CuPt2SnTm7 (space group P63/mmc) by ML-r2SCAN -> elastic constant (C13) 52 GPa
P6222 NbSi2(0001) on Fm-3m CaO(100) by ML-r2SCAN+rVV10 with HSE06 band edges (remark: this method failed a lab check) -> hole barrier 3.66 eV